| compound | theory | remark | electron barrier [eV] |
|---|---|---|---|
| ScPd on InGaP2(001) | ML-r2SCAN with HSE06 band edges | this method failed a lab check | 0.57 |
| film of VIr3 on InP(001) | ML-r2SCAN with HSE06 band edges | this method failed a lab check | 0.41 |
| Nb3Sn on ZnS(110) | ML-r2SCAN with HSE06 band edges | this method failed a lab check | 1.41 |
| film of YGa2 on 6H-SiC(0001) | ML-r2SCAN with HSE06 band edges | this method failed a lab check | 1.04 |
| film of Au3In on 4H-SiC(0001) | ML-r2SCAN with HSE06 band edges | this method failed a lab check | 1.57 |
| Zr5Si3 on GaN(10-10) | ML-r2SCAN with HSE06 band edges | this method failed a lab check | 0.80 |
| film of VPt on 4H-SiC(000-1) | ML-r2SCAN with HSE06 band edges | this method failed a lab check | 1.11 |
| film of ScB2 on H-terminated diamond(110) | ML-r2SCAN with HSE06 band edges | this method failed a lab check | 4.91 |
| film of AuCu on CdTe(110) | ML-r2SCAN with HSE06 band edges | this method failed a lab check | 0.27 |
| film of Ru2P on InGaAs2(001) | ML-r2SCAN with HSE06 band edges | this method failed a lab check | -0.05 |
| film of MoAl5 on F-terminated diamond(110) | ML-r2SCAN with HSE06 band edges | this method failed a lab check | 0.87 |
| film of ScNiSi on Si(001), with Ga segregation | ML-r2SCAN with HSE06 band edges | this method failed a lab check | 0.33 |
| film of ScIr2 on Si(110), with Zr segregation | ML-r2SCAN with HSE06 band edges | this method failed a lab check | 0.53 |
| RhSi on BAs(001) | ML-r2SCAN with HSE06 band edges | this method failed a lab check | 1.44 |
| film of NbPtSi on Cd2SeTe(001) | ML-r2SCAN with HSE06 band edges | this method failed a lab check | 0.12 |
| film of Ti2AlC on c-BN(001) | ML-r2SCAN with HSE06 band edges | this method failed a lab check | 2.40 |